Estimated by a model fitted to DFT

compound, system, theory, Fermi-level-dependent binding energy at the valence band's top [eV]
wurtzite GaN, Sn_Ga-Y_Ga pair, ML-estimated HSE06, -0.03